Q: What does ML-RPBE give for the (0001) facet of scandium indium carbide (Sc3InC2) (space group P6_3/mmc, no. 194)?
A: The RPBE-calculated adsorption energy E_ads for OH is -2.55 eV.

Q: What does ML-DFT-PBEsol give for SrRu9Au4 intermetallic (space group I-4, no. 82)?
A: The resistivity ρ at 300 K is 65 μΩ-cm.

Q: What does ML-DFT-r2SCAN give for Li14AlSi (space group Ama2)?
A: The predicted energy gap is 0.00 eV.

Q: What does ML-r2SCAN+rVV10 with HSE06 band edges give for I4/mmm Pa(110) on a Pnma TlF3(010) substrate (remark: this method failed a lab check)?
A: The electron Schottky barrier is -0.65 eV.

Q: What does ML-DFT-HSE06 give for an Al-site vacancy in Cu2InAlSe2S2 (space group C2, no. 5) (remark: further charges may be stable)?
A: The ε(0/1-) − Ev is 0.36 eV.

Q: What does an ML model of a dielectric-dependent hybrid + SOC give for the junction between AgTa0.5Nb0.5O3 and PbGeO3 on a (001) CaZrO3 substrate (remark: this method failed a lab check)?
A: The valence band step from PbGeO3 to AgTa0.5Nb0.5O3 is -0.15 eV.

Task: estimate the ML model of a learned potential result for glassy 30.8Al2O3·60.1SiO2·9.1Ta2O5.
Answer: dens. 3.17 g/cm³

Q: What does ML-DFT-r2SCAN give for a neutral O-site vacancy in lanthanum silver nickel oxide (La2Ag2NiO4) (space group P4/mmm, no. 123) (O-rich)?
A: The defect formation energy is 3.84 eV.